ML estimates

cubic SrF2(111)/orthorhombic PbBr2(101) junction by ML-r²SCAN+rVV10 => shortest distance across 2.56 Å
B20 PdGa(110)/cubic TaN(100) junction by ML-r²SCAN+rVV10 => shortest distance across 2.21 Å
tetragonal InGaP2(100) [zincblende (110)]/cubic AlAs(110) junction by ML-r²SCAN+rVV10 => shortest distance across 2.35 Å
cubic FeRh(110)/C15 YPt2(110) junction by ML-r²SCAN+rVV10 => shortest distance across 2.49 Å
I-4 ZnAl2Te4(100) on I-42m Cu2CdSnTe4(001) by ML-r²SCAN+rVV10 => shortest distance across 2.71 Å
tetragonal VNi3(101)/cubic Gd2O3(110) junction by ML-r²SCAN+rVV10 => shortest distance across 1.79 Å
CsCl-type NdCd(100)/NaCl-type ThGe(100) junction by ML-r²SCAN+rVV10 => shortest distance across 2.96 Å
Fm-3m ThGe(100) on I23 Bi12GeO20(100) by ML-r²SCAN+rVV10 => shortest distance across 2.13 Å
rhombohedral InSe(0001)/orthorhombic AlGaN2(110) [wurtzite (10-10)] junction by ML-r²SCAN+rVV10 => shortest distance across 2.90 Å
monoclinic YNbO4(010)/hexagonal PrBr3(11-20) junction by ML-r²SCAN+rVV10 => shortest distance across 2.64 Å
hexagonal Pt2Si3(0001)/α-GaGeTe(0001) junction by ML-r²SCAN+rVV10 => shortest distance across 2.90 Å
cubic LaZn(100)/cubic LaAlO3(110) junction by ML-r²SCAN+rVV10 => shortest distance across 2.30 Å
NiAs-type RhTe(10-11)/cubic NaBr(100) junction by ML-r²SCAN+rVV10 => shortest distance across 2.82 Å
P63/mmc MoS2(0001) on I4/mmm Y2BiO2(103) by ML-r²SCAN+rVV10 => shortest distance across 2.76 Å
tetragonal TaMoN(001)/fcc Cu(111) junction, lattice match 3 by ML-r²SCAN+rVV10 => shortest distance across 2.30 Å
bcc Na(110)/hexagonal Ho(10-11) junction, lattice match 3 by ML-r²SCAN+rVV10 => shortest distance across 3.42 Å